These calculated values have been blurred a little, so none is exact

compound; space group; case; method; remark; result
α-quartz silica; -; Sn(Si)–V(O) center; approximate hybrid DFT (HSE06); the host may rearrange around Sn_Si–v_O(-2); E_b (E_F at the CBM, energy released on pairing) 2.88 eV
zinc-blende GaP; F-43m; N on P's site next to interstitial H; approximate hybrid DFT (HSE06); -; E_b (N(P)× + Hᵢ′ → (N(P)–Hᵢ)′, energy released on pairing) 0.74 eV
HZO; No. 7; La(Zr)–Si(Hf) center, atomically ordered alloy; approximate hybrid DFT (HSE06); -; E_b (neutral pair from neutral constituents, energy released on pairing) 1.18 eV
zinc-blende InP; F-43m; Cd on In's site next to P on In's site; approximate hybrid DFT (HSE06); -; (+1/0) CTL above the VBM 1.53 eV
wurtzite gallium nitride; -; Mn(Ga)–Sn(Ga) center; approximate hybrid DFT (HSE06); -; E_b (Mn(Ga)× + Sn(Ga)• → (Mn(Ga)–Sn(Ga))•, energy released on pairing) 0.02 eV
ferroelectric orthorhombic hafnium oxide; -; Si(Hf)–Hᵢ center; approximate hybrid DFT (HSE06); -; (+1/−1) CTL above the VBM 3.79 eV
sapphire (alumina); -; C(O)–Cuᵢ center; approximate hybrid DFT (HSE06); "C_O–Cu_i(+7) may not be converged; C_O–Cu_i(+5) can rearrange into a lower defect; C_O–Cu_i(+5) may not be converged; the host may rearrange around C_O–Cu_i(+5); the host may rearrange around C_O–Cu_i(+7); a level of C_O–Cu_i may be missing"; (+7/+5) CTL above the VBM 0.22 eV
fluorite-type nickel disilicide; No. 225; V(Ni)-mediated Ge(Ni) diffusion; approximate DFT (r2SCAN); In r2SCAN the search met a form with two or more host atoms on other elements' sites, 3.1 eV under the path's top; three-dimensional migration energy 3.23 eV
α-germanium; -; B(Ge)–Sb(Ge) center; approximate hybrid DFT (HSE06); -; E_b (neutral pair from neutral constituents, energy released on pairing) 1.47 eV
4H-silicon carbide; No. 186; V(Si)–V(Si) center; approximate hybrid DFT (HSE06); "v_Si–v_Si(-4) can rearrange into a lower defect; v_Si–v_Si(-4) may not be converged; v_Si(-4) may not be converged; v_Si can rearrange into a lower defect"; E_b (E_F at the CBM, energy released on pairing) -2.31 eV
2H-aluminum nitride; -; Hf(Al)–Nᵢ center; approximate hybrid DFT (HSE06); -; (0/−2) CTL above the VBM 4.45 eV
β-silicon nitride; -; C(Si)–O(N) center; approximate hybrid DFT (HSE06); the host may rearrange around O_N(0); E_b (neutral pair from neutral constituents, energy released on pairing) 2.29 eV
ZrO2; P21/c; Hf migration by the interstitial mechanism, monoclinic, charge +2; approximate hybrid DFT (HSE06); -; barrier to migration in the [1 0 0] direction 2.36 eV
Ti; P63/mmc; Pd migration by the vacancy mechanism, hcp, on Ti's site, paired with a vacancy of Ti; approximate DFT (r2SCAN); -; migration barrier within the (0 0 1) plane 0.9 eV
bixbyite scandium oxide; -; N(O)–Hᵢ center; approximate hybrid DFT (HSE06); N_O–H_i(+5) may not be converged; E_b (N(O)•••• + Hᵢ• → (N(O)–Hᵢ)•••••, energy released on pairing) -0.8 eV
IGZO; No. 10; Hf(In)–Mg(Zn) center, atomically ordered alloy; approximate hybrid DFT (HSE06); -; E_b (E_F at the CBM, energy released on pairing) 0.17 eV